Calculated results with some random noise added

bixbyite yttrium oxide in Ia3̄, S hopping between interstitial positions, doubly negative | approximate r²SCAN (remark: In r2SCAN a form with the displaced host atom further from the guest, or the host further rearranged, lies up to 1.1 eV below the lowest compact form) | migration barrier (in all three dimensions) 1.36 eV
monoclinic zirconia in P2₁/c, F hopping between interstitial positions, singly positive | approximate r²SCAN (remark: The r2SCAN search in 96 sites also met a path whose top is at only about 1.8 eV; The lowest form's or the saddle's largest moves, in the smaller cell and then in HSE06, add up to over 0.8 Å, so HSE06's value is less sure; At the highest saddle the closed shell isn't the lowest electronic state; If the spin changes on the way, to 2 unpaired electrons, the barrier in r2SCAN could be as low as 1.91 eV) | migration barrier (within the (1 0 0) plane) 2.88 eV
Nb in Im-3m, Mo migration by the vacancy mechanism, bcc, on Nb's site, paired with a vacancy of Nb | approximate r²SCAN | migration barrier (in all three dimensions) 1.47 eV
polar orthorhombic hafnium oxide in Pca2₁, Li hopping between interstitial positions, singly positive | approximate r²SCAN | migration barrier (along [0 0 1]) 0.66 eV
cuprite cuprous oxide in Pn3̄m, Co hopping between interstitial positions, net charge 0, unpaired electrons: 3 | approximate r²SCAN (remark: The search reached its limit of time before it had tried every likely hop, so a lower path is likelier than usual; Not every hop of the path was converged in the final supercell) | migration barrier (in all three dimensions) 0.62 eV
zircon-type hafnium silicate in I4₁/amd, migration of the S_O–V_O pair, net charge 0 | approximate HSE06 (remark: At the highest saddle the closed shell isn't the lowest electronic state) | migration barrier (in all three dimensions) 3.99 eV
bixbyite indium oxide in Ia3̄, migration of the Sn_In–V_In pair, doubly negative | approximate HSE06 | migration barrier (in all three dimensions) 2.71 eV
4H-silicon carbide in P6₃mc, migration of the B_Si–V_Si pair, net charge 0, unpaired electrons: 1 | approximate HSE06 | migration barrier (within the (0 0 1) plane) 7.23 eV
corundum alumina in R3̄c, migration of the F_O–V_O pair, singly positive | approximate r²SCAN (remark: At the highest saddle the closed shell isn't the lowest electronic state) | migration barrier (in all three dimensions) 4.87 eV
TiSi2 in Fddd, Au migration by the vacancy mechanism, C54, on Ti's site, paired with a vacancy of Ti | approximate r²SCAN | migration barrier (along [0 1 1]) 3.78 eV
cadmium telluride, migration of the In_Cd–V_Cd pair, singly negative | approximate r²SCAN | migration barrier (in all three dimensions) 1.79 eV
rutile titanium dioxide in P4₂/mnm, F hopping between interstitial positions, singly positive | approximate r²SCAN (remark: At the highest saddle the closed shell isn't the lowest electronic state) | migration barrier (along [1 -1 0]) 2.29 eV